All values below are estimates from a machine-learned model of what the named method would give, not calculations or measurements. Some random noise has been added.

For the neutral complex binding energy of an interstitial W atom with an extra S atom between lattice sites as its nearest neighbour in Si (Fd-3m), estimated HSE06 yields 0.5 eV.
Note on the nearest-neighbour pair of one Ni atom in an interstitial position and As at a site normally held by N in BN (P63/mmc): pair binding energy (neutral charge states, negative if unbound) with estimated HSE06 is about 1.2 eV.
Next is Ge (Fd-3m) containing the S interstitial attached to the vacancy-dopant cluster In3V, where estimated HSE06 puts the neutral-interstitial binding energy at 4.3 eV.
In this work, the binding energy (neutral pair relative to its separate neutral parts, positive if bound) for one Ag atom in an interstitial position and Fe on a host lattice site on neighbouring sites in Si (Fd-3m) at the estimated HSE06 level is about 2.5 eV.
The value we adopt for the estimated r2SCAN interfacial dopant segregation energy of the N_i defect at the interface of Si(111) with an overlayer of LaGe (relaxed from COD 7222537) (remark: an idealized interface) is -2.09 eV.
If you need the relaxed separation work for Ir(001) on ZrO2-ended BaZrO3(001) (cubic perovskite structure) with 11.4 atoms of Al per square nanometre between them (remark: not checked against measurements), estimated r2SCAN gives 1.11 J/m2.
With the estimated r2SCAN functional, the segregation energy (negative when the best interface site is more stable than a site inside the semiconductor) for Mg occupying one Si site located at the Si(111)/V3Ge (relaxed from COD 1538974) boundary (remark: an idealized interface) works out to -2.4 eV.
With estimated HSE06, the binding energy (separated minus paired, all defects neutral) for an interstitial Ta atom and one Te atom in place of a host O atom side by side in InGaZnO4 is -0.29 eV.
[estimated HSE06] The neutral-state binding energy for Se substituting for Si next to a single Fe atom replacing Si in Si (Fd-3m) is 2.54 eV.
The pair binding energy that estimated HSE06 assigns to the nearest-neighbour configuration of the Au interstitial and interstitial Hf in silicon (remark: all defects neutral) is about 1.9 eV.
Estimated r2SCAN | an overlayer of CuZn(110) on Ni2B(101) (CuAl2 structure) with 4.2 Zr atoms per square nanometre at the buried interface (remark: not checked against measurements) | separation energy per unit area (after relaxation, impurity kept on the side that minimizes the energy) | 2.5 J/m²
